Please note that all values here are machine-learned estimates of the indicated method's results, not actual calculations or measurements. Some random noise has been added.

The entry for the Ru_i defect directly beside an extra Cr atom between lattice sites in silicon records the ML-predicted HSE06 binding energy (neutral pair relative to its separate neutral parts, positive if bound) as 1.26 eV.
For Pt at a site normally held by La directly beside an empty O lattice site in hexagonal La2O3, we find the ML-predicted HSE06 binding energy (separated minus paired, all defects neutral) to be 1.22 eV.
Our ML-predicted r2SCAN estimate of the dopant segregation energy (best interface site relative to the semiconductor interior, negative if the interface is preferred) for a single As atom replacing Si at the boundary between SiGe(110) and a film of Pb (remark: an idealized interface) is -1.49 eV.
The predicted segregation energy (dopant energy at the best interface site minus that inside the semiconductor) for the S_Ge substitutional defect at the Ge(111) face beneath a layer of TaGe2 (remark: an idealized interface), using ML-predicted r2SCAN, is -2.80 eV.
We consider the Mo interstitial in the interfacial region of HfGe2/Si(110) (remark: an idealized interface), for which the ML-predicted r2SCAN bulk-to-interface segregation energy is -1.7 eV.
The ML-predicted r2SCAN data give the work of separation (relaxed separated slabs minus the joined interface, per unit area, with the impurity on its preferred side) for the interface between Cr(110) and β-silicon nitride-type Si3N4(10-10) containing 9.1e14 F atoms per square centimetre (remark: not checked against measurements) as 0.6 J/m2.
In the ML-predicted r2SCAN description of interstitial Zn at the plane of contact between Nb3Ir (relaxed from COD 4124664) and Si(111) (remark: an idealized interface), the segregation energy per dopant atom is about -1.5 eV.
For reference, the ML-predicted HSE06 overall binding energy for a single Sn2V defect in germanium (remark: all defects neutral) is about 1.4 eV.
ML-predicted HSE06 puts the pair binding energy (neutral charge states, negative if unbound) for the Ag-on-B substitution immediately neighbouring a vacancy left by a missing As atom in zinc-blende BAs at 3.4 eV.
For the Al/Ge(001) heterointerface hosting Zn substituting for Ge (remark: an idealized interface), the interface segregation energy (referenced to the dopant inside the semiconductor, negative if the best interface site attracts it) at the ML-predicted r2SCAN level of theory is about -0.2 eV.
For Sc at a site normally held by Hf with one Ba atom in place of a host Hf atom as its nearest neighbour in polar orthorhombic HfO2, the pair binding energy (energy of the isolated neutral defects minus that of the neutral pair) expected from ML-predicted HSE06 is about 0.3 eV.
The ML-predicted r2SCAN result for the interfacial dopant segregation energy of interstitial F at the boundary between Si(111) and a film of VGe2 (remark: an idealized interface) is -1.94 eV.
